Zr3Si2 on GaN(0001) by ML-r2SCAN with HSE06 band edges (remark: this method failed a lab check) → p-type SBH 2.7 eV
ZrB12/InGaP2(110) metal-semiconductor junction by ML-r2SCAN with HSE06 band edges (remark: this method failed a lab check) → p-type SBH 1.1 eV
Ta5B6/SiGe(110) metal-semiconductor junction by ML-r2SCAN with HSE06 band edges (remark: this method failed a lab check) → p-type SBH 0.4 eV
Nb3Ga2/4H-SiC(000-1) metal-semiconductor junction by ML-r2SCAN with HSE06 band edges (remark: this method failed a lab check) → p-type SBH 1.5 eV
IrSn2/Si(111) metal-semiconductor junction by ML-r2SCAN with HSE06 band edges (remark: this method failed a lab check) → p-type SBH 0.4 eV
Y3Au2/AlGaN2(000-1) metal-semiconductor junction by ML-r2SCAN with HSE06 band edges (remark: this method failed a lab check) → p-type SBH 2.5 eV
TiIr3 on InGaP2(001) by ML-r2SCAN with HSE06 band edges (remark: this method failed a lab check) → p-type SBH 1.0 eV
WB/CdS(000-1) metal-semiconductor junction by ML-r2SCAN with HSE06 band edges (remark: this method failed a lab check) → p-type SBH 1.8 eV